Compound	Symmetry	Case	Functional	Remark	Result
bilayer Cu2As4S3Cl2	-	-	ML-r2SCAN+rVV10	this method failed a lab check	separation energy per unit area 0.35 J/m²
Mg₂Si₂AsP₃	C2, no. 5	(3 0 -1) surface	ML-r2SCAN meta-GGA	-	valence band maximum below the vacuum level 5.5 eV
CaHf₄O₉	C2/m, no. 12	Ca monovacancy (VCa), at the allowed chemical potentials that minimize its formation energy	ML-r2SCAN with HSE06 band edges	further charges may be stable	E_form (EF at midgap) 0.5 eV
monolayer MoTe2 on VSe2	-	-	ML-r2SCAN+rVV10 with HSE06 band edges	this method failed a lab check	n-type SBH 1.2 eV
Mg8MoO4(SO4)7	Cmm2	-	ML-r2SCAN, quasi-harmonic to first order	-	mean linear thermal expansion coefficient at room temperature from r2SCAN 15 10⁻⁶/K
GaAs/In₀.₃₁₂₅Al₀.₆₈₇₅As₀.₁₈₇₅P₀.₈₁₂₅ heterojunction, coherently strained to (110)-oriented Ge	-	-	ML-HSE06 + spin-orbit coupling	this method failed a lab check	valence band offset (GaAs relative to In₀.₃₁₂₅Al₀.₆₈₇₅As₀.₁₈₇₅P₀.₈₁₂₅) 0.7 eV
Ga₃₀Ge₄₃Te₁₉S₈ glass	-	-	ML-r2SCAN+rVV10	a learned potential made the glass	density (d) 5.2 g/cm^3
Zr4RhC2	Cmcm	-	ML-r2SCAN meta-GGA	-	bulk modulus 175 GPa
amorphous SiO₂/HfO₂ with a mixed-oxide dipole layer (75% Ga, 25% Y)	-	-	ML-r2SCAN meta-GGA	a learned potential made the glass; this method failed a lab check; the HfO2 is largely crystalline	change in threshold voltage -0.03 V
ZnIn₂S₄	Fd-3m, no. 227	-	ML-r2SCAN+rVV10	-	r2SCAN-BTE orientationally averaged lattice thermal conductivity at room temperature in the isotopically pure limit 7 W/mK
SmRh₂B₂C	I4/mmm, no. 139	(C_Rh + Rh_C) defect complex, charge: 0	ML-r2SCAN meta-GGA	-	energy cost of swapping two nearby atoms 4.4 eV
TiTa2Fe2CoAs3	Imm2	-	ML-r2SCAN meta-GGA	-	high-frequency relative permittivity 20